A machine-learned model estimated all of the following values to approximate the stated functional; they are not calculations or measurements. Some random noise has been added.

Our ML-r2SCAN+rVV10 estimate of the relaxed separation energy per unit area for the interface between NiAl(110) and anti-rutile-type Ti2N(110) containing F at 6.3 atoms per nm² (remark: this method has passed no lab check, and failed one on pairs that react) is about 0.44 J/m2.
Applied to Au(111) deposited over 9.8 atoms/nm² of S on B-ended rhenium diboride-type ReB2(0001) (remark: this method has passed no lab check, and failed one on pairs that react), ML-r2SCAN+rVV10 gives the relaxed separation work as 1.0 J/m².
For Bi(0001) on W-ended WC(0001) (tungsten carbide structure) with 5.1 atoms/nm² of F between them (remark: this method has passed no lab check, and failed one on pairs that react), we find the ML-r2SCAN+rVV10 relaxed work of separation (cost per unit area of detaching the film, with the impurity on the more favourable face) to be 0.8 J/m2.
Going by ML-r2SCAN+rVV10, the work of separation after relaxation for the In(101)/Al2O3(0001) (corundum structure) interface with N at an areal density of 8.9 nm^-2 (remark: this method failed a lab check: a work of adhesion's change between two substrates) should be about 1.53 J/m².
Within the ML-r2SCAN approximation, the work of separation for La2O3(0001) (A-type sesquioxide structure) coated with Bi(0001), with 7.5e14 C atoms per square centimetre at the boundary (remark: not checked against measurements) takes the value 0.2 J/m2.
Modelling a layer of CuAu(101) on a substrate of WO2(100) (tugarinovite structure) with O at 3.6 atoms per nm² sandwiched between them (remark: this method has passed no lab check, and failed one on pairs that react) with ML-r2SCAN+rVV10, one finds that the film-substrate work of separation (including relaxation, with the impurity remaining on the surface where it is more stable) is 0.8 J/m2.
ML-r2SCAN+rVV10 | the Cr(110)/wurtzite-type ZnO(10-10) boundary decorated with 0.88 ML of N (remark: this method failed a lab check: a work of adhesion's change between two substrates) | work of separation after relaxation | 0.8 J/m²
